Crystal	Space group	System	Theory	Remark	Result
Sc2 Sr1 Te4	#164	(10-12) surface plane	ML-DFT (r2SCAN)	-	surface energy γ 0.34 J/m^2
Al1 Ba1 O6 Ru1	#149	native oxygen interstitial (O_i)	ML-hybrid DFT (HSE06)	further charges may be stable	transition level ε(+/0) measured from the VBM 0.85 eV
BaZnGa3	I-4m2	(103) surface	ML-DFT (r2SCAN)	-	surface energy γ 0.79 J/m^2
Bi1 Lu1 S3	#160	-	ML-r2SCAN+rVV10	-	m_e* 0.52 m0
melt-quenched amorphous Ag47Te53	-	-	ML-r2SCAN+rVV10	a learned potential made the glass	ΔE_f 0.01 eV atom⁻¹
Al1 C2 Cr4 Pt1	#187	(10-10) surface plane	ML-RPBE	-	H adsorption energy (RPBE) -0.31 eV
GaN/amorphous Hf0.8Zn0.2O1.8 interface	-	-	ML-r2SCAN with hybrid band edges	a learned potential made the glass; this method failed a lab check	conduction band discontinuity ΔE_c (positive if higher in the insulator) 1.67 eV
ZnF2(110) (P42/mnm)/MoTe2(0001) (P63/mmc) heterojunction	-	-	ML-r2SCAN+rVV10 with HSE06 band edges	-	valence band discontinuity ΔE_v (positive if higher in the film) -5.01 eV